Approximate values: calculated results with some random noise added.

Approximate r2SCAN+rVV10 with HSE06 band edges | the cubic ZnSe (100)/tetragonal HfO2 (001) heterointerface | conduction band offset Ec(ZnSe) − Ec(HfO2) | about -0.5 eV
Here the energy barrier for three-dimensional migration for Si-vacancy-assisted migration of Si-site Ge in fluorite-type CoSi2 (Fm-3m) is given by approximate r2SCAN as about 2.6 eV.
For a system consisting of LaRh3 on a ZnTe (001) substrate (remark: this method failed its lab check), the approximate r2SCAN with HSE06 band edges Schottky barrier height for holes is 2.03 eV.
When the v_{Sb}–Zn_{Ga} pair in zinc-blende GaSb (F-43m) (remark: the host may rearrange around Zn_Ga–v_Sb(-2); v_Sb(-1) can rearrange into a lower defect; v_Sb can rearrange into a lower defect) is treated with approximate HSE06, the Eb (Zn_{Ga} (q = -1) + v_{Sb} (q = -1) ⇌ (Zn_{Ga}-v_{Sb}) (q = -2), energy released on pairing) is 0.4 eV.
We report the approximate HSE06 (+2/+1) thermodynamic transition level above the valence band edge for Ga on In's site next to a vacancy of In in bixbyite In2O3 (Ia-3) (remark: Ga_In–v_In(+2) can rearrange into a lower defect; the host may rearrange around Ga_In–v_In(+2); the host may rearrange around Ga_In–v_In(+1)) as about 0.31 eV.
Approximate r2SCAN puts the energy barrier for three-dimensional migration for Si migration by the vacancy mechanism in AlAs (F-43m, zinc-blende, on Al's site, paired with a vacancy of Al, charge -2) at 2.19 eV.
Our approximate r2SCAN (VASP, on a learned potential's structure, cutoff ev: 450, mesh ang: 32) estimate of the ΔE_seg per defect for a Σ7(123) Cu GB whose interstitial site 2 is occupied by C is about -0.95 eV.
The entry for interfacial Bi occupying As or P lattice sites in the In0.5Ga0.5P/GaAs(001) heterostructure (1.56×10¹⁴ atoms/cm²) records the approximate r2SCAN energy at the P site in the second atomic layer of In0.5Ga0.5P relative to the main interface site as 0.14 eV.
The approximate r2SCAN with HSE06 band edges value of the Schottky barrier height for electrons for LaIr2 on SiGe(110) (remark: this method failed its lab check) is 1.08 eV.
Note that the approximate HSE06 migration barrier within the (0 0 1) plane for Ti_{i} diffusion in wurtzite GaN (P63mc, doubly positive, unpaired electrons: 2) (remark: If the spin changes on the way, to 0 unpaired electrons, the barrier in r2SCAN could be as low as 1.26 eV; If the spin changes on the way, to 0 unpaired electrons, the barrier in HSE06 could be as low as 1.52 eV) is 2.32 eV.
The valence band offset Ev(Ga2O3) − Ev(InGaP2) that approximate r2SCAN+rVV10 with HSE06 band edges assigns to the monoclinic Ga2O3 (100)/tetragonal InGaP2 (100) [zincblende (110)] heterointerface is -2.4 eV.
[approximate r2SCAN] The E_seg at the most stable site for Be dissolved in Au at 800 K is -0.82 eV.
The entry for Mg_{i} diffusion in bulk 2H-Se2W (P63/mmc, doubly positive) records the approximate r2SCAN migration barrier within the (0 0 1) plane as about 1.8 eV.
